Output of a DFT surrogate for possibly hypothetical materials (not calculations)

compound & space group & theory & result \\
\hline
trizinc tellurate (Zn$_{3}$TeO$_{6}$) & Ia$\bar{3}$ & ML-DFT (r2SCAN) & electronic permittivity 4.24 \\
TiCu$_{3}$LiTe$_{4}$ & P$\bar{4}$3m & ML-hybrid DFT (HSE06) & electronic permittivity 7.63 \\
Cu$_{2}$BaGeSe$_{4}$ & P3$_{1}$21 & ML-DFT (r2SCAN) & electronic permittivity by r2SCAN 8.6 \\
TlRb$_{2}$Cs$_{2}$As$_{2}$F$_{11}$ & P2$_{1}$ & ML-hybrid DFT (HSE06) & electronic permittivity 2.25 \\
InBa$_{3}$P$_{3}$ & P2$_{1}$/c & ML-r2SCAN and r2SCAN+rVV10 & electronic permittivity 8.1 \\
Re$_{2}$CrCa$_{2}$O$_{12}$ & P2$_{1}$ & ML-DFT (r2SCAN) & electronic permittivity by r2SCAN 2.96 \\
Ho$_{2}$CuS$_{2}$O$_{14}$Os$_{2}$ & P$\bar{1}$ & ML-r2SCAN and HSE06 & electronic permittivity 3.70 \\
Rh$_{4}$GaNaO$_{8}$ & F$\bar{4}$3m & ML-DFT (r2SCAN) & electronic permittivity 6.83 \\
WNa$_{2}$F$_{6}$ & P4$_{2}$/mnm & ML-hybrid DFT (HSE06) & electronic permittivity 2.03 \\
Al$_{2}$MgC$_{2}$ & P6$_{3}$mc & ML-DFT (r2SCAN) & electronic permittivity by r2SCAN 7.29 \\
Fe$_{4}$K$_{8}$O$_{11}$ & P1 & ML-HSE06, on the structure from r2SCAN+U+rVV10 & electronic permittivity 3.16 \\
ZnSrTi2O6 & R3 & ML-hybrid DFT (HSE06) & electronic permittivity 4.53 \\